* C12H8LiN4 (space group C2/c): ML-r2SCAN+rVV10 predicted bandgap volume deformation potential αV 0.93 eV
* C9H12N2O2S (space group P21, monoclinic): ML-r2SCAN+rVV10 predicted bandgap volume deformation potential αV 1.15 eV
* RaZnBe2(BO3)2F2 (space group P-3, trigonal): ML-r2SCAN predicted bandgap volume deformation potential αV -6.42 eV
* CdZn3Se4 (space group C2): ML-r2SCAN+rVV10 predicted bandgap volume deformation potential αV -3.41 eV
* Ti9MnGaCoO16 (space group P-1, triclinic): ML-r2SCAN+U predicted bandgap volume deformation potential αV 1.85 eV
* HoCrSO6 (space group P-31c, trigonal): ML-r2SCAN+U (remark: 4f levels left out) predicted bandgap volume deformation potential αV -2.85 eV
* AgZn2F5 (space group Imma, orthorhombic): ML-r2SCAN predicted bandgap volume deformation potential αV 1.12 eV
* Ag2PdF4 (space group I4/mmm): ML-r2SCAN predicted bandgap volume deformation potential αV 1.44 eV
* CsN2TlH6Se2 (space group C2/c, monoclinic): ML-r2SCAN predicted bandgap volume deformation potential αV -0.97 eV
* K2As2O5F2 (space group C2/c, monoclinic): ML-r2SCAN predicted bandgap volume deformation potential αV -0.79 eV
* C6H6GaSiN4 (space group P21/c, monoclinic): ML-r2SCAN+rVV10 predicted bandgap volume deformation potential αV 1.17 eV
* CaMg2FeH8 (space group P-3m1, trigonal): ML-r2SCAN predicted bandgap volume deformation potential αV -1.07 eV
* H22C15S5N6O12F8 (space group P1, triclinic): ML-r2SCAN+rVV10 predicted bandgap volume deformation potential αV -0.01 eV
* Mn6TiO8 (space group Fm-3m): ML-r2SCAN predicted bandgap volume deformation potential αV 2.92 eV
* magnesium difluoride (MgF2) (space group Pnma, orthorhombic): ML-r2SCAN predicted bandgap volume deformation potential αV -6.83 eV
* MgZnCo4O8 (space group R3m, rhombohedral): ML-r2SCAN+U predicted bandgap volume deformation potential αV -0.57 eV
* Co3MnTe4 (space group P-43m, cubic): ML-r2SCAN predicted bandgap volume deformation potential αV 2.03 eV
* Bi2GeFeO6 (space group P1): ML-r2SCAN+U predicted bandgap volume deformation potential αV 2.01 eV
* Li3GaMo2O6(AsO4)2 (space group P-1, triclinic): ML-r2SCAN predicted bandgap volume deformation potential αV -1.08 eV
* Mg4Al6O12S (space group C2/c): ML-r2SCAN predicted bandgap volume deformation potential αV -8.21 eV
* zinc diselenite (ZnSe2O5) (space group Pbcn, orthorhombic): ML-r2SCAN predicted bandgap volume deformation potential αV -0.06 eV
* RbH4Cl (space group Pmmn, orthorhombic): ML-r2SCAN+rVV10 predicted bandgap volume deformation potential αV -0.88 eV
* Ba3BiSb2O9 (space group P6322, hexagonal): ML-r2SCAN predicted bandgap volume deformation potential αV 0.17 eV
* Li3La2YSe3S3 (space group R-3m, rhombohedral): ML-r2SCAN+rVV10 predicted bandgap volume deformation potential αV 2.62 eV
* La2YIn3Ag6S12 (space group Pmn21, orthorhombic): ML-r2SCAN predicted bandgap volume deformation potential αV -0.94 eV
* RaLuAgS3 (space group C2/m, monoclinic): ML-r2SCAN predicted bandgap volume deformation potential αV 2.75 eV
* GaAlWO6 (space group C2/c, monoclinic): ML-r2SCAN+U predicted bandgap volume deformation potential αV -1.99 eV
* K2CaH4 (space group P1, triclinic): ML-r2SCAN predicted bandgap volume deformation potential αV -0.22 eV
* Bi3MnO6 (space group Cmc21, orthorhombic): ML-r2SCAN+U predicted bandgap volume deformation potential αV 1.07 eV
* SrMg2Se3 (space group P-3m1, trigonal): ML-r2SCAN predicted bandgap volume deformation potential αV 0.39 eV
* trisodium antimonate (Na3SbO4) (space group P2/c, monoclinic): ML-r2SCAN predicted bandgap volume deformation potential αV -4.76 eV